crystal & symmetry & system & functional & remark & result \\
\hline
Lu$_{3}$AlO$_{6}$ & Cmc2$_{1}$ & Co substitutional on Al, in the growth environment that most promotes this defect & ML-r2SCAN with HSE06 band edges & further charges may be stable & formation energy with the Fermi level at midgap -0.04 eV \\
Hf2RuPdBi2 & I-42d & Sn on Bi's site, in the growth that favours it most & ML-r2SCAN with HSE06 band edges & further charges may be stable & formation energy with the Fermi level at midgap 0.27 eV \\
CdSc$_{2}$Se$_{4}$ & Fd-3m & Sc self-interstitial, in the growth environment that most promotes this defect & ML-r2SCAN with HSE06 band edges & further charges may be stable & formation energy with the Fermi level at midgap 0.06 eV \\
BaCa$_{2}$F$_{6}$ & I4/mmm & O substitutional on F, in the growth environment that most promotes this defect & ML-r2SCAN with HSE06 band edges & further charges may be stable & formation energy with the Fermi level at midgap 1.37 eV \\
AgInSeS & Cc & Sc substitutional on Ag, in the growth environment that most promotes this defect & ML-r2SCAN+rVV10 with HSE06 band edges & further charges may be stable & formation energy with the Fermi level at midgap 1.55 eV \\
NaYS2 & R-3m & interstitial Na, in the growth that favours it most & ML-r2SCAN+rVV10 with HSE06 band edges & further charges may be stable & formation energy with the Fermi level at midgap -0.09 eV \\
yttrium arsenate (YAsO$_{4}$) & I4$_{1}$/amd & Co substitutional on Y, in the growth environment that most promotes this defect & ML-r2SCAN with HSE06 band edges & further charges may be stable & formation energy with the Fermi level at midgap 1.45 eV \\
Ge2SiSe6 & Ibam & N on Se's site, in the growth that favours it most & ML-r2SCAN+rVV10 with HSE06 band edges & further charges may be stable & formation energy with the Fermi level at midgap 2.52 eV \\
Zr2ON2 & C2/m & interstitial Ni & an ML model of the study of a defect (r2SCAN, against HSE06's band edges) & further charges may be stable & E$_{form}$ (mid-gap Fermi level, growth conditions favoring the defect) 1.46 eV \\
SrLa$_{2}$Si$_{3}$O$_{10}$ & P-1 & F substitutional on O, in the growth environment that most promotes this defect & ML-r2SCAN with HSE06 band edges & further charges may be stable & formation energy with the Fermi level at midgap 0.15 eV \\
silver monofluorophosphate (Ag$_{2}$PO$_{3}$F) & C2/c & Gd substitutional on Ag, in the growth environment that most promotes this defect & ML-r2SCAN with HSE06 band edges & further charges may be stable & formation energy with the Fermi level at midgap 2.56 eV \\
SrMg$_{3}$SiN$_{4}$ & I4$_{1}$/a & Sb substitutional on Si, in the growth environment that most promotes this defect & ML-r2SCAN with HSE06 band edges & further charges may be stable & formation energy with the Fermi level at midgap 1.84 eV \\
ZnAl$_{2}$GeN$_{4}$ & I-42m & W substitutional on Ge & an ML model of the study of a defect (r2SCAN, against HSE06's band edges) & further charges may be stable & E$_{form}$ (mid-gap Fermi level, growth conditions favoring the defect) 1.75 eV \\
Be$_{2}$Sn$_{2}$AsP$_{3}$ & C2 & Si substitutional on P & an ML model of the study of a defect (r2SCAN, against HSE06's band edges) & further charges may be stable & E$_{form}$ (mid-gap Fermi level, growth conditions favoring the defect) 1.57 eV \\
barium titanate (BaTiO$_{3}$) & P4mm & Cl substitutional on O & an ML model of the study of a defect (r2SCAN, against HSE06's band edges) & further charges may be stable & E$_{form}$ (mid-gap Fermi level, growth conditions favoring the defect) 0.85 eV \\
WMoO$_{6}$ & Amm2 & H interstitial, in the growth environment that most promotes this defect & ML-r2SCAN with HSE06 band edges & further charges may be stable & formation energy with the Fermi level at midgap -0.73 eV \\
ScInTe$_{3}$ & Cmc2$_{1}$ & Mg substitutional on In, in the growth environment that most promotes this defect & ML-r2SCAN+rVV10 with HSE06 band edges & further charges may be stable & formation energy with the Fermi level at midgap 0.20 eV \\
NbNiIn & F-43m & Hg substitutional on In, in the growth environment that most promotes this defect & ML-r2SCAN with HSE06 band edges & further charges may be stable & formation energy with the Fermi level at midgap 1.29 eV \\
BaYCuS$_{3}$ & Cmcm & Y on the Ba site, in the growth environment that most promotes this defect & ML-r2SCAN+rVV10 with HSE06 band edges & further charges may be stable & formation energy with the Fermi level at midgap 0.90 eV \\
Sr$_{3}$Ga$_{3}$SbSi$_{2}$O$_{14}$ & P321 & La substitutional on Sr, in the growth environment that most promotes this defect & ML-r2SCAN with HSE06 band edges & further charges may be stable & formation energy with the Fermi level at midgap -0.54 eV \\
SnGe$_{2}$O$_{6}$ & C2/c & H interstitial & an ML model of the study of a defect (r2SCAN, against HSE06's band edges) & further charges may be stable & E$_{form}$ (mid-gap Fermi level, growth conditions favoring the defect) -0.51 eV \\
Y$_{3}$Au$_{3}$Bi$_{4}$ & I-43d & Eu substitutional on Y, in the growth environment that most promotes this defect & ML-r2SCAN+rVV10 with HSE06 band edges & further charges may be stable & formation energy with the Fermi level at midgap 0.34 eV \\
Sb4TeSe5 & Cm & Se on Te's site, in the growth that favours it most & ML-r2SCAN+rVV10 with HSE06 band edges & further charges may be stable & formation energy with the Fermi level at midgap -0.04 eV \\
In$_{3}$PO$_{4}$ & P6$_{3}$ & S substitutional on O, in the growth environment that most promotes this defect & ML-r2SCAN with HSE06 band edges & further charges may be stable & formation energy with the Fermi level at midgap 1.07 eV \\
Sr$_{2}$VN$_{3}$ & Cmce & vacant vanadium site, in the growth environment that most promotes this defect & ML-r2SCAN with HSE06 band edges & further charges may be stable & formation energy with the Fermi level at midgap 3.28 eV \\
Al$_{2}$SiO$_{5}$ & Pnma & vanadium substitutional on Al, in the growth environment that most promotes this defect & ML-r2SCAN with HSE06 band edges & further charges may be stable & formation energy with the Fermi level at midgap 0.58 eV \\
Sr$_{4}$Ca$_{2}$Ge$_{3}$Se$_{12}$ & P1 & vacant Se site, in the growth environment that most promotes this defect & ML-r2SCAN+rVV10 with HSE06 band edges & further charges may be stable & formation energy with the Fermi level at midgap 1.05 eV \\
AgZnGaTe$_{3}$ & Cm & Mg substitutional on Ga, in the growth environment that most promotes this defect & ML-r2SCAN+rVV10 with HSE06 band edges & further charges may be stable & formation energy with the Fermi level at midgap 0.02 eV \\
TlCuZn$_{12}$S$_{14}$ & P1 & As interstitial & an ML model of the study of a defect (r2SCAN+rVV10, against HSE06's band edges) & further charges may be stable & E$_{form}$ (mid-gap Fermi level, growth conditions favoring the defect) 3.09 eV \\
TbSF & P4/nmm & vanadium substitutional on Tb, in the growth environment that most promotes this defect & ML-r2SCAN with HSE06 band edges & further charges may be stable & formation energy with the Fermi level at midgap 1.63 eV \\
KNaTe & Pnma & vacant Te site, in the growth environment that most promotes this defect & ML-r2SCAN+rVV10 with HSE06 band edges & further charges may be stable & formation energy with the Fermi level at midgap 0.11 eV \\
K$_{3}$O(NO$_{2}$) & I4cm & H interstitial, in the growth environment that most promotes this defect & ML-r2SCAN with HSE06 band edges & further charges may be stable & formation energy with the Fermi level at midgap 0.54 eV \\